# Learned estimates of DFT results for possibly hypothetical materials (not simulated directly)

ML-r2SCAN+U run on Fe4Sb2O9 (P321, no. 150) finished: bulk elastic modulus = 38 GPa
ML-r2SCAN with HSE06 band edges run on GaBiO3 (C2/m, no. 12), magnesium incorporated on the bismuth sublattice (MgBi) (remark: further charges may be stable) finished: acceptor ionization energy (0/-1) = 0.7 eV
ML-HSE run on C5H4MgN2O5 (P21, no. 4), magnesium antisite on the hydrogen site (MgH) (remark: further charges may be stable) finished: (+1/0) thermodynamic transition level above the valence band edge = 3.1 eV
ML-HSE run on As46Ge8Se40Te6 glass (remark: a learned potential made the glass) finished: estimated E_g (without band tails) = 2.0 eV
ML-r2SCAN+rVV10 run on Rb3Sb2Cl9 (Pnma, no. 62) finished: static dielectric constant κ = 12
ML-r2SCAN+rVV10 run on MgCl2 in bilayer form (remark: this method failed a lab check) finished: work of separation = 0.17 J m⁻²
ML-HSE run on BaPbCl2F2 (P4/nmm) finished: estimated band gap E_g = 5.0 eV
ML-r2SCAN+rVV10 with HSE06 band edges run on orthorhombic Y3GaO6(110)/cubic Si(110) interface, lattice match 2 finished: VBO (Y3GaO6 − Si) = -3.4 eV
ML-r²SCAN run on V4FeAl2O (P-3m1) finished: bulk elastic modulus = 140 GPa
ML-r2SCAN+rVV10 run on SiGeOxNy glass (Si:Ge = 74:26, O:N = 58:42) (remark: a learned potential made the glass) finished: mass density (ρ) = 3.1 g cm⁻³
ML-r2SCAN+rVV10 with HSE06 band edges run on tetragonal CuGaSe2(110)/cubic YNiBi(110) interface finished: VBO (CuGaSe2 − YNiBi) = -0.8 eV
ML-r2SCAN with HSE06 band edges run on Bi7Ti4TaO21 (C2, no. 5), carbon incorporated on the oxygen sublattice (CO) (remark: further charges may be stable) finished: acceptor ionization energy (0/-1) = 2.3 eV
ML-r2SCAN with HSE06's shift run on Ge23S12Sb24Se41 glass (remark: a learned potential made the glass; this method failed a lab check) finished: estimated Tauc gap = 1.1 eV
an ML model of a learned potential run on Si0.57Al0.28Sc0.15O1.785 glass finished: mass density (ρ) = 2.5 g cm⁻³
ML-r2SCAN+U run on (021) TlBi3Fe4O12 surface (Pm, no. 6) finished: E_surf = 0.9 J m⁻²
ML-DD-RSH-CAM run on Mn4Cd2Ge3AsSe3S6 (Cm, no. 8), vacancy on the sulfur sublattice (VS) (remark: further charges may be stable) finished: acceptor ionization energy (0/-1) = 1.6 eV
ML-r2SCAN+rVV10 with HSE06 band edges run on Mg3HgTe4 (P-43m, no. 215), aluminum incorporated on the magnesium sublattice (AlMg) (remark: further charges may be stable) finished: (+1/0) thermodynamic transition level above the valence band edge = 2.0 eV
ML-r²SCAN run on Y8Bi3Pd8Au (C2/m, no. 12), single Au ↔ Pd site swap, charge: 0 finished: formation energy of a pair of neighbouring anti-site defects = 0.1 eV
ML-r²SCAN run on (0001) Y2CuAuGe2 surface (P3m1, no. 156) finished: E_surf = 1.4 J m⁻²
ML-r²SCAN run on Zn3Y on amorphous ZrO2 (remark: a learned potential made the glass; this method failed a lab check) finished: effective work function = 3.6 eV
ML-r²SCAN run on AgTaPt4 (C2/m, no. 12) finished: bulk elastic modulus = 230 GPa
ML-HSE run on amorphous Si78Al22 oxynitride with 13% N (remark: a learned potential made the glass) finished: estimated E_gap (incl. tail states) = 5.2 eV
ML-r²SCAN run on Bi2Al8O15 (F-43m) (remark: without LO-TO splitting) finished: top zone-centre optical mode = 870 cm^-1
ML-r2SCAN with HSE06 band edges run on La3YO6 (R-3, no. 148), magnesium incorporated on the lanthanum sublattice (MgLa), in the growth that favours it most (remark: further charges may be stable) finished: formation energy (E_F = E_g/2) = 1.4 eV
ML-r²SCAN run on Os2Ir3 (P3m1, no. 156), single Os ↔ Ir site swap, charge: 0 finished: formation energy of a pair of neighbouring anti-site defects = -0.1 eV
ML-RPBE run on SrCoIn6 (P4/mmm), (112) surface finished: ΔE_C (RPBE) = 3.1 eV
ML-r²SCAN run on TaHf5 (F-43m) finished: bulk elastic modulus = 118 GPa
ML-r²SCAN run on film of VRh on ZnS(110) finished: interface energy = 0.8 J m⁻²
ML-DD-RSH-CAM run on Nb3Bi2Te5 (I-43m), Te vacancy (remark: further charges may be stable) finished: (+1/0) thermodynamic transition level above the valence band edge = 0.5 eV
ML-r2SCAN+rVV10 with HSE06 band edges run on cubic SrTl(110) contact to cubic HfO2(111) (remark: this method failed a lab check) finished: Schottky barrier Φ_n = 1.0 eV
ML-r2SCAN+rVV10 run on LiMg11HgAu5Al6O24 (P-1) finished: formation energy from the elements = -2.6 eV per atom
ML-rev-vdW-DF2 run on Li4CuGaSe4 (P21/m, no. 11) finished: estimated band gap E_g = 1.1 eV